Neural-network predictions for materials that may not exist (not first-principles results).

When MnBa4Zn3 [I4/mmm, #139] is calculated with ML-r2SCAN, the maximum magnetic moment on an individual atom is 4.0 Bohr magnetons.
When BaYCuTe2Si [Cmcm, #63] is calculated with ML-r²SCAN+rVV10 and r²SCAN, the intensity of the strongest IR band is 449 km/mol.
When C4H12N6O4Se2 [C2/c, #15] is calculated with ML-r²SCAN+rVV10 shifted to the HSE06 gap, the Δn(λ → ∞) is 0.37.
We ran ML-r2SCAN on CaSbTaO6 [P4_2nm, #102] and found that its vibrational zero-point energy is 70.1 meV per atom.
When Ca4MgPd5 [P4/mmm, #123] is calculated with ML-r2SCAN, the reflectivity at the dip is 43.1 %.
We ran ML-r²SCAN+rVV10 on Fm-3m LiBr(100) on I-42d ZnSiAs2(101) and found that its dipole potential step across the interface is -0.46 eV.
When LaZn2Ge2 [I4/mmm, #139] is calculated with ML-r2SCAN, the ε2^inter(1.5 eV) is 25.1.
We ran ML-r2SCAN on Y3NiZn3 [Imm2, #44] and found that its electronic density of states at the Fermi level N(EF) is 0.78 per eV per atom.
When Co3Ru2Al [P4/mmm, #123] is calculated with ML-r2SCAN, the lowest plasmon frequency is 18.9 eV.
When Hf2Nb2Pd [I4/mmm, #139] is calculated with ML-r2SCAN, the electronic density of states at the Fermi level N(EF) is 0.83 per eV per atom.
We ran ML-r2SCAN on Zr5Ni2Al [I4/mmm] and found that its reflectance at 633 nm is 58.1 %.
We ran ML-r²SCAN+rVV10 on RbK3Ag2P2 [Pm, #6] and found that its electron effective mass mn* (density of states) is 0.49 m0.
When K2Sc2NpS6 [C2/m, #12] is calculated with ML-r²SCAN+rVV10, the vibrational zero-point energy is 36.1 meV per atom.
When Y4TeS5 [C2/m] is calculated with ML-r²SCAN+rVV10, the electron effective mass along c is 0.42 m0.
When Ca3In12Bi [P4/mmm, #123] is calculated with ML-r2SCAN, the bare Drude plasma energy is 5.42 eV.
When RbCrP2Se6 [C2, #5] is calculated with ML-r²SCAN+rVV10 shifted to the HSE06 gap, the optical constant n at 589 nm is 2.91.